Ge<sub>2</sub>O<sub>7</sub>Tl<sub>2</sub> in P-1 by ML-DFT-r2SCAN => mean longitudinal polar phonon 46 meV
As<sub>3</sub>Ba<sub>3</sub>OTa in Pnma by ML-r2SCAN+rVV10 and r2SCAN => mean longitudinal polar phonon 20 meV
B<sub>2</sub>BaS<sub>4</sub> in Fddd by ML-DFT-r2SCAN => mean longitudinal polar phonon 29 meV
magnesium platinum oxide (Mg<sub>4</sub>PtO<sub>6</sub>) in R-3c by ML-DFT-r2SCAN => mean longitudinal polar phonon 66 meV
As<sub>2</sub>Rb<sub>2</sub>S<sub>6</sub>Sn in P-3 by ML-r2SCAN+rVV10 and r2SCAN => mean longitudinal polar phonon 26 meV
yttrium strontium titanium oxide (Y<sub>2</sub>SrTi<sub>3</sub>O<sub>10</sub>) in I4<sub>1</sub>/a by ML-DFT-r2SCAN => mean longitudinal polar phonon 71 meV
CaLi<sub>2</sub>MgO<sub>8</sub>P<sub>2</sub> in P-3 by ML-DFT-r2SCAN => mean longitudinal polar phonon 69 meV
zinc cadmium bismuth telluride (Zn<sub>3</sub>Cd<sub>9</sub>Bi<sub>4</sub>Te<sub>18</sub>) in C2 by ML-r2SCAN+rVV10 and r2SCAN => mean longitudinal polar phonon 16 meV